B2Mo4Ta5 (Pmmn, no. 59), (001) surface plane by ML-r2SCAN => work function 4.21 eV
monolayer phosphorene on Re(0001) by ML-r2SCAN+rVV10 => unrelaxed work of separation 3.81 J/m²
Eu4ZrNb3Sb12 (Amm2), (111) surface by ML-r2SCAN => work function 4.14 eV
amorphous SiO2/HfO2 stack with an oxide layer whose cations are 75% scandium and 25% lead by ML-r2SCAN (remark: a learned potential made the glass; this method failed a lab check; the HfO2 is largely crystalline) => threshold shift -0.342 V
Cu9K3S9Ta2 (C2/m, no. 12), neutral point defect Vac_Cu, copper-rich environment by ML-r2SCAN => formation energy 0.05 eV
Fm-3m BaF2(110) on F-43m GaAs(100) by ML-r2SCAN+rVV10 with HSE06 band edges => valence offset (film less substrate) -5.69 eV
ML h-BN on a TiC (100) electrode by ML-r2SCAN+rVV10 with HSE06 band edges (remark: this method failed a lab check) => electron barrier 3.08 eV
Sr4Ca6Hf5Zr2Ti3N20 (P1) by ML-r2SCAN => hole mass 0.90 m_e